Formula, Symmetry, Case, Functional, Remark, Result
amorphous Te67Ga33, -, -, ML-HSE, a learned potential made the glass, predicted gap without tail states 1.51 eV
CdHg4S5, #147, "mercury diffusion via vacancies, ion charge: 2, path: the easiest", ML-HSE06 on a learned potential's paths, -, migration barrier 0.76 eV
Pt5Ag, C2/m, (11-2) surface, ML-r²SCAN, -, work function 5.45 eV
Mg4Se3Te, R3m, -, ML-r²SCAN, -, electronic permittivity by r2SCAN 4.49
amorphous In83Si17 oxide, -, -, ML-r²SCAN, a learned potential made the glass, static dielectric constant 14.1
Y2MgCu2, P4/mbm, "Cu migration by the interstitial mechanism, path: the easiest", ML-r2SCAN on a learned potential's paths, -, migration barrier 0.30 eV
SnSiO3, #148, -, ML-HSE, -, predicted band gap 3.06 eV
Hg2ZnS3(1 0 1) slab, #9, -, ML-r2SCAN+rVV10, -, surface energy 0.46 J/m²
amorphous Si0.58Zn0.32Lu0.1O0.99N0.43, -, -, ML-r²SCAN, a learned potential made the glass, static dielectric constant 8.9
amorphous Al56Y23Bi21 oxide, -, -, ML-r2SCAN+rVV10, a learned potential made the glass, density 5.16 g/cm³
Sr2ZnS3, #62, "aluminum replacing zinc (Al_Zn), growth conditions giving the lowest defect formation energy", ML-r2SCAN with HSE06 band edges, further charges may be stable, formation energy with Fermi level in mid gap -0.36 eV
SrCaP2, #189, oxygen replacing phosphorus (O_P), ML-r2SCAN+rVV10 with HSE06 band edges, further charges may be stable, transition level above valence band (0/-1) 0.22 eV